Surrogate-model predictions

Task: estimate the estimated HSE06 result for the Mg_Al-Se_O complex in α-Al2O3 (remark: shallow levels aren't counted).
Answer: ε(0/-1) above the valence band maximum 2.66 eV

Task: estimate the ML-HSE06 result for a silicon atom occupying a hafnium site next to a K_i interstitial in baddeleyite-type HfO2 (remark: shallow levels aren't counted).
Answer: ε(+1/0) above the valence band maximum 4.53 eV